Estimates, from a fitted model

Columns: ML-estimated band gap [eV]; ML-estimated incompressibility [GPa]
Sr0.19Ni0.81O = 2.81 140
Sr2As0.9La1.1Se5 = 1.87 45
Li2As4PdO8 = 2.10 32
K2FeSi3Se8 = 2.06 22
Ga3Br7 = 4.06 11
Zn0.9719Ba0.0301Te0.97Sb0.028 = 2.11 47
CsHoSi0.9Ge0.1S4 = 3.56 27
Ga2RhS4 (space group I-4) = 1.98 49